Machine-learning estimates for materials that may not exist (not first-principles results).

Q: What does ML-r²SCAN+rVV10 give for Li(110) on La2SiO5(100) (X1 oxyorthosilicate structure) (remark: this method failed a lab check)?
A: The ideal work of separation is 1.06 J m⁻².

Task: estimate the ML-r²SCAN+rVV10 result for the orthorhombic perovskite-structured LaInO3(100)/CuAu(101) interface (remark: this method failed a lab check).
Answer: ideal work of separation 1.22 J m⁻²

Q: What does ML-r²SCAN+rVV10 give for the Al-ended aluminium diboride-structured AlB2(0001)/Re(0001) interface (remark: this method failed a lab check)?
A: The ideal work of separation is 4.17 J m⁻².

Q: What does ML-r²SCAN+rVV10 give for the lithiophosphate-structured Li3PO4(110)/Ni(001) interface (remark: this method failed a lab check)?
A: The ideal work of separation is 0.70 J m⁻².